# Properties predicted by machine learning for possibly hypothetical materials

With ML-r²SCAN, we obtain for Cu2SiO3 (No. 176) (remark: without LO-TO splitting) a maximum zone-center phonon frequency (no LO-TO splitting) of 1060 cm^-1.
Calculations on Si0.57Y0.22Sc0.21O1.78 glass with ML-r²SCAN (remark: a learned potential made the glass) yield a predicted E_g including tail states of 4.52 eV.
With ML-r2SCAN with HSE06's shift, we obtain for amorphous Al56Mg27B17 oxide (remark: a learned potential made the glass; this method failed a lab check) a predicted E_g (Tauc) of 5.49 eV.
Calculations on KNaGa2Ag(BO3)3 (No. 46) with ML-r2SCANh yield a predicted VBM–CBM gap of 3.98 eV.
With ML-r²SCAN, we obtain for K4WO5 (No. 2) a predicted VBM–CBM gap of 3.74 eV.
Calculations on a stack with a mixed oxide of beryllium (75%) and samarium (25%) between amorphous SiO2 and amorphous HfO2 with ML-r²SCAN (remark: a learned potential made the glass; this method failed a lab check; the HfO2 is largely crystalline) yield a ΔV_T of -0.114 V.
Calculations on Ge on the B site in SrLa2B2O7 (No. 139) with ML-r2SCAN with HSE06 band edges (remark: further charges may be stable) yield a (+1/0) thermodynamic transition level above the valence band edge of 2.96 eV.
With ML-r²SCAN, we obtain for silicon strontium oxynitride glass (Si0.52Sr0.48O0.637N0.588) (remark: a learned potential made the glass) an ε(0) of 11.5.
Calculations on TiSiOx glass (Ti:Si = 79:21) with ML-r2SCAN+rVV10 (remark: a learned potential made the glass) yield a per-atom formation energy of -3.21 eV atom⁻¹.
With ML-r2SCAN, quasi-harmonic to first order, we obtain for La2MgAl2O7 (No. 160) an average linear CTE at room temperature (r2SCAN) of 8.5 ×10⁻⁶ K⁻¹.
Calculations on crystalline Hf3NbC4 on amorphous ZrO2 with ML-r²SCAN (remark: a learned potential made the glass; this method failed a lab check) yield a gate electrode EWF of 4.08 eV.
With ML-r2SCAN with HSE06 band edges, we obtain for S vacancy in Cu2WS4 (P-1) (remark: further charges may be stable) a (+1/0) thermodynamic transition level above the valence band edge of 0.48 eV.
Calculations on amorphous Sb54Si31Ge15 oxide with ML-r2SCAN+rVV10 (remark: a learned potential made the glass) yield a mass density ρ_m of 4.41 g/cm3.
With ML-r²SCAN, we obtain for a RhSc gate on amorphous Al2O3 (remark: a learned potential made the glass) a work per unit area to separate the interface without relaxation of 3.07 J m-2.
With an ML model of the study of a defect (r2SCAN, against HSE06's band edges), we obtain for C at an interstitial site in Ag2CdSiTe4 (No. 82) (remark: further charges may be stable) a defect formation energy for a midgap Fermi level, minimized over the allowed atomic chemical potentials of 4.22 eV.
Calculations on a BaF2(110) [Fm-3m]/GaN(110) [F-43m] junction, coincidence cell 2 with ML-r2SCAN+rVV10 with HSE06 band edges yield a hole barrier from the film into the substrate of -3.93 eV.